Estimates, from a fitted model

For each compound: ML-estimated band gap [eV]; ML-estimated highest optical phonon frequency [cm⁻¹]; ML-estimated atomic volume [Å³ per atom]
Sr3Na2(SnS4)2 2.7 363 25
La2Ni0.3Co0.7OsO6 0.41 669 12.4
SrRbAs (#62) 1.2 157 36
GaOSe (#2) 2.1 653 18.7
KSbIBr3 2.5 202 37
Ni0.99Ga0.01O 3.8 432 9.1
ErNiGd0.01Bi0.99 0.05 173 22
BaTl4O3 1.9 406 22